Machine-learning estimates, not calculations

According to ML-r2SCAN+rVV10, Ti2GaC(0001)/SnO(001) (remark: this method failed a lab check: work of separation) has a work of separation (WoS) of 1.92 J m-2. According to ML-r2SCAN+rVV10, R-3m Bi2Te3(0001) on I-42d CaGeN2(001) has a work of separation (WoS) of 0.49 J m-2. According to ML-r2SCAN+rVV10, Fm-3m DyH2(110) on Pm-3m VIr3(111) has a work of separation (WoS) of 2.88 J m-2. According to ML-r2SCAN+rVV10, Cmcm HfGe2(010) on I4/mmm TiAl3(101) has a work of separation (WoS) of 2.8 J m-2. At the ML-r2SCAN+rVV10 level, Ru4Si3(010)/CoSn2(110) shows a work of separation (WoS) of 2.55 J m-2. According to ML-r2SCAN+rVV10, Ca3SiO(110)/Nd2O2Se(0001) has a work of separation (WoS) of 0.91 J m-2. According to ML-r2SCAN+rVV10, PtCoO2(0001)/TaIr3(110) has a work of separation (WoS) of 5.96 J m-2. According to ML-r2SCAN+rVV10, I4/mmm TaNi2(110) on Fm-3m Na2O(110) (remark: this method failed a lab check: work of separation) has a work of separation (WoS) of 2.18 J m-2. At the ML-r2SCAN+rVV10 level, YbHg(110)/HoAs(100) shows a work of separation (WoS) of 1.47 J m-2. According to ML-r2SCAN+rVV10, MnO2(101)/hexagonal CdSe(10-10) has a work of separation (WoS) of 0.81 J m-2. At the ML-r2SCAN+rVV10 level, Sr(111) on Nb-terminated NbB2(0001) (aluminium diboride structure) (remark: this method has passed no lab check, and failed one on pairs that react) shows an interfacial cleavage energy of 1.9 J m-2. According to ML-r2SCAN+rVV10, cubic ZrO2(110)/BaPbO3(121) has a work of separation (WoS) of 2.04 J m-2. At the ML-r2SCAN+rVV10 level, HfH2(112)/CuTe(001) shows a work of separation (WoS) of 1.3 J m-2. According to ML-r2SCAN+rVV10, Ta2Te3(20-1)/TaTe4(100) has a work of separation (WoS) of 0.27 J m-2. At the ML-r2SCAN+rVV10 level, Cr(110)/Pb2ZrTiO6(100) [perovskite (110)] (remark: this method failed a lab check: work of separation) shows a work of separation (WoS) of 2.54 J m-2. At the ML-r2SCAN+rVV10 level, Pm-3m Sc3InN(100) on P-3m1 SrMg2N2(0001) (remark: this method failed a lab check: work of separation) shows a work of separation (WoS) of 1.59 J m-2. According to ML-r2SCAN+rVV10, I4/mcm Hf2Ge(211) on Pnma MoGe2(100) has a work of separation (WoS) of 3.38 J m-2. According to ML-r2SCAN+rVV10, NiS(11-20)/bcc W(100) has a work of separation (WoS) of 3.94 J m-2. At the ML-r2SCAN+rVV10 level, MoP(10-10)/BaAg2(011) shows a work of separation (WoS) of 1.76 J m-2. At the ML-r2SCAN+rVV10 level, Sc(0001) on YF3(010) (β-YF3 structure) (remark: this method failed a lab check: a work of adhesion's change between two substrates) shows an interfacial cleavage energy of 1 J m-2. According to ML-r2SCAN+rVV10, MgB2(10-10)/ZnF2(100) (remark: this method failed a lab check: work of separation) has a work of separation (WoS) of 1.8 J m-2. At the ML-r2SCAN+rVV10 level, TiO2(101) (P4_2/mnm)/KErS2(10-14) shows a work of separation (WoS) of 0.65 J m-2. At the ML-r2SCAN+rVV10 level, Cs(110)/Nb5N6(10-10) shows a work of separation (WoS) of 0.95 J m-2. According to ML-r2SCAN+rVV10, LaRu2(111)/LaSb(100) has a work of separation (WoS) of 1.5 J m-2. According to ML-r2SCAN+rVV10, Rh(111) on Li2SiO3(100) (lithium metasilicate structure) (remark: this method failed a lab check: a work of adhesion's change between two substrates) has an interfacial cleavage energy of 0.67 J m-2. According to ML-r2SCAN+rVV10, LaAsTe(101)/SrAgP(10-10) has a work of separation (WoS) of 0.66 J m-2. At the ML-r2SCAN+rVV10 level, SrHg(100)/Zr2Ni(211) shows a work of separation (WoS) of 2.29 J m-2. According to ML-r2SCAN+rVV10, PdS(001)/RbPrSe2(10-14) has a work of separation (WoS) of 0.97 J m-2. According to ML-r2SCAN+rVV10, MoB(001)/HfC(100) has a work of separation (WoS) of 3.04 J m-2. At the ML-r2SCAN+rVV10 level, CuS(0001)/LiPd(10-10) shows a work of separation (WoS) of 2.01 J m-2. At the ML-r2SCAN+rVV10 level, Ca4Sb2O(001)/ScAlN2(010) [wurtzite (10-10)] shows a work of separation (WoS) of 1.01 J m-2. At the ML-r2SCAN+rVV10 level, P63/mmc Ti2AlN(10-10) on I-42d CuInSe2(101) (remark: this method failed a lab check: work of separation) shows a work of separation (WoS) of 1.35 J m-2.